These calculated values have been blurred a little, so none is exact

Compound	Symmetry	Case	Functional	Remark	Result
zinc-blende ZnS	-	S-site Se with an adjacent S vacancy carrying total charge 0	approximate r2SCAN	The r2SCAN search in 64 sites also met a path whose top is at only about 2.9 eV; The lowest form's or the saddle's largest moves, in the smaller cell and then in HSE06, add up to over 0.8 Å, so HSE06's value is less sure	hopping barrier for long-range diffusion (in all three dimensions) 3.08 eV
InP	-	Ru_int with charge 0, zinc-blende, unpaired electrons: 2	approximate HSE06	-	migration enthalpy (in all three dimensions) 0.93 eV
CaF2	-	Cl atom at an interstitial site, q = -1, fluorite-type	approximate r2SCAN	In r2SCAN a form with the displaced host atom further from the guest, or the host further rearranged, lies up to 0.5 eV below the lowest compact form; The lowest form's or the saddle's largest moves, in the smaller cell and then in HSE06, add up to over 0.8 Å, so HSE06's value is less sure	migration barrier (in all three dimensions) 0.35 eV
ZrO2	P21/c	C in interstitial configuration carrying total charge +4, monoclinic	approximate r2SCAN	-	migration barrier (along [0 0 1]) 0.68 eV
bulk 2H-WS2	-	interstitial Hf atoms in charge state 0	approximate r2SCAN	In r2SCAN a form with the displaced host atom further from the guest, or the host further rearranged, lies up to 0.2 eV below the lowest compact form; If the spin changes on the way, to 2 unpaired electrons, the barrier in r2SCAN could be as low as 0.64 eV; If the spin changes on the way, to 2 unpaired electrons, the barrier in HSE06 could be as low as 0.69 eV	migration energy (within the (0 0 1) plane) 0.8 eV
bixbyite In2O3	-	vacancy-assisted Cl on O sites (with V_O) carrying total charge +3	approximate r2SCAN	-	hopping barrier for long-range diffusion (in all three dimensions) 2.67 eV
zinc-blende GaAs	-	Mg_Ga-V_Ga pair carrying total charge -4	approximate r2SCAN	The guest and the vacancy have formal charges of one sign, so they may repel, and be kept together only by the definition; In r2SCAN a form with the empty site further from the guest, or the host further rearranged, lies up to 0.2 eV below the lowest compact form; The r2SCAN search in 216 sites also met a path whose top is at only about 1.8 eV	kinetic barrier to long-range diffusion (in all three dimensions) 1.48 eV
SrTiO3	-	C_O–V_O complex carrying total charge 0, tetragonal	approximate HSE06	-	migration barrier (in all three dimensions) 2.57 eV
wurtzite GaN	-	interstitial S in charge state 0	approximate r2SCAN	-	diffusion barrier (within the (0 0 1) plane) 1.08 eV
NiSi2	Fm-3m	Zr_Ni + V_Ni complex, fluorite-type	approximate r2SCAN	In r2SCAN the search met a form with two or more host atoms on other elements' sites, 2.4 eV under the path's top; The r2SCAN search in 96 sites also met a path whose top is at only about 3.2 eV	migration barrier (at least along [0 1 1]) 3.99 eV
C	-	interstitial K atoms with charge +1, diamond-cubic	approximate r2SCAN	-	rate-limiting migration barrier (in all three dimensions) 2.4 eV
Y3Al5O12	-	C interstitial with charge +4, garnet	approximate r2SCAN	-	long-range migration barrier (in all three dimensions) 2.26 eV